rhombohedral B1 Ca1 O3 in #148 by ML-DFT-HSE06 (remark: without LO-TO splitting) -> highest phonon wavenumber at q = 0 (without LO–TO splitting) 1388 cm-1
orthorhombic Li1 N3 Sn2 in #36 by ML-DFT-r2SCAN (remark: without LO-TO splitting) -> highest phonon wavenumber at q = 0 (without LO–TO splitting) 716 cm-1
monoclinic Ag3 O2 Zn1 in #11 by ML-DFT-r2SCAN (remark: without LO-TO splitting) -> highest phonon wavenumber at q = 0 (without LO–TO splitting) 514 cm-1
PdSbTe in P213 by ML-DFT-r2SCAN (remark: without LO-TO splitting) -> highest phonon wavenumber at q = 0 (without LO–TO splitting) 175 cm-1
triclinic H1 Na2 O3 Sb1 in #1 by ML-DFT-r2SCAN (remark: without LO-TO splitting) -> highest phonon wavenumber at q = 0 (without LO–TO splitting) 3390 cm-1
Mn3Co2NiPo2Te4 in P3m1 by ML-DFT-r2SCAN (remark: without LO-TO splitting) -> highest phonon wavenumber at q = 0 (without LO–TO splitting) 237 cm-1
rhombohedral Li1 Mn1 Ni1 O6 Ru1 in #146 by ML-r2SCAN+U (remark: without LO-TO splitting) -> highest phonon wavenumber at q = 0 (without LO–TO splitting) 704 cm-1
tetragonal As4 K3 Na1 O14 Zn2 in #136 by ML-DFT-r2SCAN (remark: without LO-TO splitting) -> highest phonon wavenumber at q = 0 (without LO–TO splitting) 944 cm-1
triclinic Au2 K2 Os2 Sb3 in #1 by ML-DFT-r2SCAN (remark: without LO-TO splitting) -> highest phonon wavenumber at q = 0 (without LO–TO splitting) 225 cm-1
Nb2CrB2 in P4/mbm by ML-DFT-r2SCAN (remark: without LO-TO splitting) -> highest phonon wavenumber at q = 0 (without LO–TO splitting) 679 cm-1
hexagonal Gd1 La24 Lu7 O48 in #187 by ML-PBEsol+U (remark: without LO-TO splitting) -> highest phonon wavenumber at q = 0 (without LO–TO splitting) 583 cm-1
tetragonal Al1 Li1 Se2 in #115 by ML-r2SCAN+rVV10 (remark: without LO-TO splitting) -> highest phonon wavenumber at q = 0 (without LO–TO splitting) 424 cm-1